Estimated by a model fitted to DFT

According to ML-predicted r2SCAN+rVV10, cubic LaTe(100) with a monoclinic Ni5Ge3(100) overlayer has an ideal work of separation of 2.38 J/m². According to ML-predicted r2SCAN+rVV10, SiO2(101) (P41212) with a rhombohedral PdCoO2(0001) overlayer (remark: this method failed a lab check: work of separation) has an ideal work of separation of 2.77 J/m². According to ML-predicted r2SCAN+rVV10, tetragonal BaTe2(112) with a tetragonal Nb5Se4(100) overlayer (remark: this method failed a lab check: work of separation) has an ideal work of separation of 0.67 J/m². At the ML-predicted r2SCAN+rVV10 level, Pmmn Cu3Ge(001) on P63/mmc Ti2GaN(0001) shows an ideal work of separation of 4.13 J/m². According to ML-predicted r2SCAN+rVV10, tetragonal Ti4O5(100) with an anti-ThCr2Si2-type Gd2BiO2(101) overlayer has an ideal work of separation of 1.85 J/m². At the ML-predicted r2SCAN+rVV10 level, Pm-3m YbHg(111) on Fm-3m PrH2(111) shows an ideal work of separation of 1.34 J/m². According to ML-predicted r2SCAN+rVV10, rhombohedral SbI3(10-11) with a tetragonal HfH2(112) overlayer (remark: this method failed a lab check: work of separation) has an ideal work of separation of 1.34 J/m². According to ML-predicted r2SCAN+rVV10, hexagonal K3P(0001) with a Heusler Co2MnGe(110) overlayer (remark: this method failed a lab check: work of separation) has an ideal work of separation of 0.79 J/m². According to ML-predicted r2SCAN+rVV10, tetragonal BaWO4(001) with a hexagonal Hf(0001) overlayer (remark: this method failed a lab check: work of separation) has an ideal work of separation of 2.19 J/m². According to ML-predicted r2SCAN+rVV10, cubic CsBr(110) with a fcc Cu(111) overlayer (remark: this method failed a lab check: work of separation) has an ideal work of separation of 0.38 J/m². According to ML-predicted r2SCAN+rVV10, Pm-3m LaSn3(110) on I4/mmm In(101) has an ideal work of separation of 1.15 J/m². At the ML-predicted r2SCAN+rVV10 level, P4/nmm Ta2Se(001) on Fd-3m YNi2(100) shows an ideal work of separation of 1.48 J/m². According to ML-predicted r2SCAN+rVV10, cubic AgBr(100) with a tetragonal Ti4O5(100) overlayer (remark: this method failed a lab check: work of separation) has an ideal work of separation of 1.51 J/m². At the ML-predicted r2SCAN+rVV10 level, Fm-3m TiC(100) on Pmc21 AlGaN2(010) [wurtzite (10-10)] (remark: this method failed a lab check: work of separation) shows an ideal work of separation of 1.51 J/m². According to ML-predicted r2SCAN+rVV10, La(111) on Ga-terminated Ti2GaC(0001) (remark: this method has passed no lab check, and failed one on pairs that react) has an ideal work of separation of 2.72 J/m². At the ML-predicted r2SCAN+rVV10 level, fcc Pb(110) with a fcc Rh(111) overlayer shows an ideal work of separation of 2.69 J/m². According to ML-predicted r2SCAN+rVV10, tetragonal AgGaSe2(101) with a hexagonal NbB2(0001) overlayer (remark: this method failed a lab check: work of separation) has an ideal work of separation of 2.7 J/m². According to ML-predicted r2SCAN+rVV10, Ag(111) on Ta2C(01−12) (remark: this method has passed no lab check, and failed one on pairs that react) has an ideal work of separation of 2.46 J/m². At the ML-predicted r2SCAN+rVV10 level, Pm-3m FeRh(100) on P6/mmm BaAg5(0001) shows an ideal work of separation of 2.49 J/m². At the ML-predicted r2SCAN+rVV10 level, PuBr3-type DyCl3(010) with a trigonal Ge2Sb2Te5(0001) overlayer shows an ideal work of separation of 0.2 J/m². According to ML-predicted r2SCAN+rVV10, orthorhombic Si2N2O(100) with an orthorhombic SrSn(010) overlayer (remark: this method failed a lab check: work of separation) has an ideal work of separation of 2.1 J/m². According to ML-predicted r2SCAN+rVV10, orthorhombic Cu3Sn(001) with an orthorhombic NiGe(011) overlayer has an ideal work of separation of 2.09 J/m². At the ML-predicted r2SCAN+rVV10 level, P6/mmm MgB2(0001) on C2/m CoGe(001) shows an ideal work of separation of 4.09 J/m². At the ML-predicted r2SCAN+rVV10 level, K(110) on Mo-ended MoB2(0001) (rhombohedral MoB2 structure) (remark: this method has passed no lab check, and failed one on pairs that react) shows an ideal work of separation of 1.09 J/m². According to ML-predicted r2SCAN+rVV10, cubic YPt3(111) with a cubic SrTl(111) overlayer has an ideal work of separation of 2.72 J/m². At the ML-predicted r2SCAN+rVV10 level, Sr(001) on TaN-terminated tungsten carbide-type TaN(10−11) (remark: this method has passed no lab check, and failed one on pairs that react) shows an ideal work of separation of 1.96 J/m². At the ML-predicted r2SCAN+rVV10 level, tetragonal LaOF(101) with a 1T-PtTe2(0001) overlayer (remark: this method failed a lab check: work of separation) shows an ideal work of separation of 0.45 J/m². According to ML-predicted r2SCAN+rVV10, L21 Co2FeAl(110) with a tetragonal Cr5B3(101) overlayer has an ideal work of separation of 4.67 J/m². According to ML-predicted r2SCAN+rVV10, cubic Mo3Ge(110) with an orthorhombic CoB(001) overlayer has an ideal work of separation of 4.78 J/m². According to ML-predicted r2SCAN+rVV10, Zr(0001) on LaAlO3(10−10) (rhombohedral perovskite structure) (remark: this method failed a lab check: a work of adhesion's change between two substrates) has an ideal work of separation of 2.47 J/m². At the ML-predicted r2SCAN+rVV10 level, cubic NaCl(100) with a tetragonal Y2BiO2(001) overlayer (remark: this method failed a lab check: work of separation) shows an ideal work of separation of 0.63 J/m². According to ML-predicted r2SCAN+rVV10, hexagonal ZrB2(11-20) with a cubic LuMg(100) overlayer has an ideal work of separation of 3.86 J/m².